The following values are all machine-learning estimates of the named functional's results, rather than calculations or measurements. Some random noise has been added.

[ML-estimated HSE06] The trapping energy (energy released when the neutral cluster binds one more neutral interstitial) for an extra Na atom between lattice sites bound to a cluster of one Bi substituted next to a vacancy in silicon is about 1.7 eV.
For a single Ta interstitial trapped by a cluster of four Sb substituted next to a vacancy in germanium, the ML-estimated HSE06 neutral-interstitial binding energy is about 1.6 eV.
For the 1NN complex of Ru substituting for Si with a single F interstitial in SiGe, the pair binding energy (neutral charge states, negative if unbound) expected from ML-estimated HSE06 is about 0.82 eV.
Within the ML-estimated HSE06 approximation, the neutral binding energy (referenced to the two isolated neutral defects, positive if pairing is favoured) for the Li interstitial with W at a site normally held by Ge as its nearest neighbour in germanium takes the value 1.0 eV.
The short answer is that the ML-estimated HSE06 defect-defect binding energy for a defect pair in Si (Fd-3m) with Re on a host lattice site next to a single vanadium interstitial (remark: all defects neutral) is about 1.9 eV.
Our ML-estimated HSE06 estimate of the binding energy (separated minus paired, all defects neutral) for the nearest-neighbour configuration of an interstitial Au atom and substitutional Cu on the Si site in SiGe, ordered as zinc blende (the real alloy is random) is 1.7 eV.
Applied to a substitutional Cd atom as a nearest neighbour of Pt substituting for Si in Si (Fd-3m), ML-estimated HSE06 gives the association energy (energy released on pairing, with all species neutral) as 0.7 eV.
